These calculated values have been blurred a little, so none is exact.

In approximate PBE0, the binding energy of the complex (positive means attraction) for (C<sub>O</sub>–V<sub>O</sub>)<sup>-4</sup> formed from C<sub>O</sub><sup>-2</sup> + V<sub>O</sub><sup>-2</sup> associated with the complex formed by C incorporated on the O sublattice and the O vacancy (CO–VO) in ferroelectric orthorhombic HfO<sub>2</sub> is about -0.02 eV.
For the complex formed by Li incorporated on the Al sublattice and Y incorporated on the Al sublattice (LiAl–YAl) in AlN (remark: the host may rearrange around Li_Al–Y_Al(+2)), we find the approximate DFT (r2SCAN) binding energy of the complex (positive means attraction) for (Li<sub>Al</sub>–Y<sub>Al</sub>)<sup>+2</sup> formed from Li<sub>Al</sub><sup>+1</sup> + Y<sub>Al</sub><sup>+1</sup> to be 0.49 eV.
The predicted binding energy of the complex (positive means attraction) for (C<sub>Ga</sub>–C<sub>Ga</sub>)<sup>+3</sup> formed from C<sub>Ga</sub><sup>+1</sup> + C<sub>Ga</sub><sup>+2</sup> for the complex formed by C incorporated on the Ga sublattice and C incorporated on the Ga sublattice (CGa–CGa) in GaN, using approximate hybrid DFT (HSE06), is about 0.9 eV.
The approximate hybrid DFT (HSE06) functional places the binding energy of the complex (positive means attraction) for (Mg<sub>Ga</sub>–Mg<sub>Ga</sub>)<sup>-2</sup> formed from Mg<sub>Ga</sub><sup>-1</sup> + Mg<sub>Ga</sub><sup>-1</sup> for Mg on Ga's site next to Mg on Ga's site in wurtzite GaN (P63mc) at -0.93 eV.
Based on approximate hybrid DFT (HSE06), the binding energy of the complex (positive means attraction) for Fermi level at the valence band maximum for the complex formed by Hf incorporated on the Al sublattice and Hf incorporated on the Al sublattice (HfAl–HfAl) in AlN is estimated at about -0.35 eV.
Result for the complex formed by Ge incorporated on the Al sublattice and Y incorporated on the Al sublattice (GeAl–YAl) in α-Al<sub>2</sub>O<sub>3</sub>, approximate PBE0 level, binding energy of the complex (positive means attraction) for (Ge<sub>Al</sub>–Y<sub>Al</sub>)<sup>+1</sup> formed from Ge<sub>Al</sub><sup>+1</sup> + Y<sub>Al</sub><sup>0</sup>: about 0.34 eV.
If approximate DFT (r2SCAN) is used for In on Hf's site next to La on Hf's site in monoclinic HfO2 (P21/c), the resulting binding energy of the complex (positive means attraction) for (In<sub>Hf</sub>–La<sub>Hf</sub>)<sup>-2</sup> formed from In<sub>Hf</sub><sup>-1</sup> + La<sub>Hf</sub><sup>-1</sup> is -0.17 eV.
Within approximate hybrid DFT (HSE06), the binding energy of the complex (positive means attraction) for Fermi level in the middle of the gap for Al on Zr's site next to La on Hf's site in HfZrO4 (Pc, an ordered alloy) comes to -0.1 eV.
